Estimated by a model fitted to DFT

estimated r²SCAN+rVV10 predicts that Rb2PtCl6(111) on a BaMg2P2(0001) substrate has an ideal work of separation of 0.5 J m-2. estimated r²SCAN+rVV10 predicts that TiTc(100) on a W2C(111) substrate has an ideal work of separation of 5.7 J m-2. estimated r²SCAN+rVV10 predicts that P6/mmm ThNi2(10-10) on P63/mmc Ho(0001) has an ideal work of separation of 4 J m-2. estimated r²SCAN+rVV10 gives ZrAl3(001) on a Ba3P4(110) substrate (remark: this method failed a lab check: work of separation) an ideal work of separation of 1.1 J m-2. estimated r²SCAN+rVV10 predicts that Th(111) on a Tm(10-11) substrate has an ideal work of separation of 2.3 J m-2. estimated r²SCAN+rVV10 predicts that Pm-3m Ti3AlC(111) on P-3m1 BaMg2As2(0001) (remark: this method failed a lab check: work of separation) has an ideal work of separation of 1.6 J m-2. estimated r²SCAN+rVV10 gives the Rh(001)–B-terminated rhenium diboride-type ReB2(0001) interface (remark: this method has passed no lab check, and failed one on pairs that react) an ideal work of separation of 4.6 J m-2. estimated r²SCAN+rVV10 predicts that the CuPd(110)–thortveitite-type Y2Si2O7(111) interface (remark: this method failed a lab check: a work of adhesion's change between two substrates) has an ideal work of separation of 0.9 J m-2. estimated r²SCAN+rVV10 predicts that hexagonal CdSe(10-10) on a MgB4(100) substrate has an ideal work of separation of 0.9 J m-2. estimated r²SCAN+rVV10 predicts that TiTc(111) on a Cd(0001) substrate has an ideal work of separation of 2.4 J m-2. estimated r²SCAN+rVV10 gives BaO2(001) on a Ga2AsP(112) [zincblende (110)] substrate an ideal work of separation of 0.5 J m-2. estimated r²SCAN+rVV10 predicts that P-4m2 CdZnTe2(001) [zincblende (100)] on F-43m CdTe(110) has an ideal work of separation of 0.4 J m-2. estimated r²SCAN+rVV10 gives TaIr3(111) on a TiSb2(112) substrate an ideal work of separation of 3.2 J m-2. estimated r²SCAN+rVV10 predicts that Ru(0001) on a Sc2C(10-10) substrate has an ideal work of separation of 3.2 J m-2. estimated r²SCAN+rVV10 gives the Cd(0001)–rock salt-type TaC(110) interface (remark: this method has passed no lab check, and failed one on pairs that react) an ideal work of separation of 2.3 J m-2. estimated r²SCAN+rVV10 predicts that TaO2(110) on a ZnAl2S4(100) substrate (remark: this method failed a lab check: work of separation) has an ideal work of separation of 1.5 J m-2. estimated r²SCAN+rVV10 gives IrP3(100) on a Rb2Se3(010) substrate an ideal work of separation of 0.6 J m-2. estimated r²SCAN+rVV10 predicts that Li2S(110) on a Cu3NbS4(110) substrate has an ideal work of separation of 0.8 J m-2. estimated r²SCAN+rVV10 predicts that ZnCN2(100) on a BaCO3(100) substrate has an ideal work of separation of 0.8 J m-2. estimated r²SCAN+rVV10 gives Al(100) on a SrMg2Sb2(0001) substrate (remark: this method failed a lab check: work of separation) an ideal work of separation of 0.8 J m-2. estimated r²SCAN+rVV10 predicts that Pnma SrZnO2(001) on Cmc21 BaMgF4(010) has an ideal work of separation of 1.1 J m-2. estimated r²SCAN+rVV10 predicts that Fm-3m HfN(100) on Pnma LaBO3(101) (remark: this method failed a lab check: work of separation) has an ideal work of separation of 1.2 J m-2. estimated r²SCAN+rVV10 gives I4/mcm TiSb2(101) on I-42d AgGaSe2(101) (remark: this method failed a lab check: work of separation) an ideal work of separation of 1 J m-2. estimated r²SCAN+rVV10 gives CuScS2(11-20) on a CaO2H2(0001) substrate an ideal work of separation of 0.6 J m-2. estimated r²SCAN+rVV10 predicts that Au(111) on an YNi2(110) substrate has an ideal work of separation of 3.3 J m-2. estimated r²SCAN+rVV10 predicts that CaGeN2(110) on a Zn2SnO4(100) [spinel (110)] substrate has an ideal work of separation of 1.5 J m-2. estimated r²SCAN+rVV10 gives Fm-3m Pd(110) on Fm-3m ScSe(100) an ideal work of separation of 3.3 J m-2. estimated r²SCAN+rVV10 predicts that TiAl(101) on a Ta(100) substrate has an ideal work of separation of 3.6 J m-2. estimated r²SCAN+rVV10 predicts that Pm-3m ZrRu(100) on P4/nmm LaSF(001) (remark: this method failed a lab check: work of separation) has an ideal work of separation of 2.1 J m-2. estimated r²SCAN+rVV10 gives Ti2AlC(0001) on a NdPt2(110) substrate an ideal work of separation of 4.1 J m-2. estimated r²SCAN+rVV10 predicts that SrAg5(0001) on an AlTi4N3(0001) substrate has an ideal work of separation of 3.1 J m-2. estimated r²SCAN+rVV10 gives ScAl3(111) on an AlInAs2(100) [zincblende (110)] substrate (remark: this method failed a lab check: work of separation) an ideal work of separation of 1.5 J m-2.